# ML estimates for known or invented materials

Crystal & Space group & Method & Birefringence magnitude \\
\hline
monoclinic TiBa₃O₉ & Cc & ML-HSE06 & 0.042 \\
monoclinic Rb₃Co(CP)₆ & P2₁/c & ML-r2SCAN & 0.070 \\
rhombohedral Li₄Ca₂TePtO₈ & R3 & ML-r2SCAN, of the electrons alone, at long wavelengths & 0.047 \\
tetragonal CsTlTe₂ & I4/mcm & ML-r2SCAN and r2SCAN+rVV10 & 0.604 \\
SnCoP2O7 & Cm & ML-HSE06 & 0.052 \\
α-cadmium chromate & - & ML-HSE06, on the structure from r2SCAN+U, of the electrons alone, at long wavelengths & 0.083 \\
monoclinic SrSi(PO₄)₂ & C2/m & ML-HSE06, of the electrons alone, at long wavelengths & 0.023 \\
orthorhombic YbMn₂GeH₁₀C₁₀S₅ & I222 & ML-r2SCAN and r2SCAN+rVV10 & 0.137 \\
triclinic W(NH₃)O₃ & P1 & ML-r2SCAN, of the electrons alone, at long wavelengths & 0.115 \\
triclinic P₄Hf₃O₁₂ & P1̄ & ML-r2SCAN & 0.102 \\
monoclinic LiSbSiO₅ & C2/c & ML-HSE06 & 0.031 \\
orthorhombic CaMg₂Ti₂O₇ & Imm2 & ML-r2SCANh, of the electrons alone, at long wavelengths & 0.089 \\
orthorhombic Ca₃Zr₂S₇ & Cmcm & ML-PBE0, of the electrons alone, at long wavelengths & 0.151 \\
monoclinic Zn₈Rh₂O₅(PO₄)₄ & C2 & ML-r2SCAN+U and HSE06 & 0.054 \\
orthorhombic Ca(IO₃)F & P2₁2₁2₁ & ML-HSE06, of the electrons alone, at long wavelengths & 0.092 \\
CaLaAgSeS2 & Imm2 & ML-r2SCAN & 0.088 \\
monoclinic In₂(CN₂)₃ & C2/m & ML-HSE06 & 0.677 \\
orthorhombic SrCu₂O₃ & Immm & ML-r2SCANh, of the electrons alone, at long wavelengths & 0.592 \\
NaSn2Br5 & I4/mcm & ML-HSE06 & 0.243 \\
cubic Lu₂Pt₂O₇ & Fd3̄m & ML-r2SCAN & 0.004 \\
triclinic C₄H₁₄Ti₂O₁₀Te₂Fe₂ & P1̄ & ML-r2SCAN+U and r2SCAN+U+rVV10 & 0.262 \\
CuCa5O6 & C2/m & ML-HSE06 & 0.039 \\
Bi4V2O11 & P2221 & ML-r2SCAN and HSE06 & 0.090 \\
rhombohedral CsAc₇At₁₄H₈ & R3m & ML-HSE06 & 0.023 \\